Surrogate-model predictions

According to estimated r²SCAN+rVV10, Cmcm TaB(010) on Fm-3m ThSe(100) has a work of separation of 2.6 J/m².
At the estimated r²SCAN+rVV10 level, a film of Mg (10-10) on Lu (10-11) shows a work of separation of 2 J/m².
At the estimated r²SCAN+rVV10 level, a film of Sb2TeSe2 (0001) on CsICl2 (01-12) shows a work of separation of 0.2 J/m².
At the estimated r²SCAN+rVV10 level, a film of InSb (110) on SrCN2 (01-12) shows a work of separation of 0.3 J/m².
At the estimated r²SCAN+rVV10 level, a film of Nb3Au (110) on Cu3VS4 (110) (remark: this method failed a lab check: work of separation) shows a work of separation of 2.9 J/m².
At the estimated r²SCAN+rVV10 level, a film of Ag (100) on RuGa2 (111) (remark: this method failed a lab check: work of separation) shows a work of separation of 2.1 J/m².
According to estimated r²SCAN+rVV10, a film of MnS (100) on SrMoO4 (112) has a work of separation of 0.8 J/m².
According to estimated r²SCAN+rVV10, a film of IrO2 (101) on PdGe (011) has a work of separation of 1.9 J/m².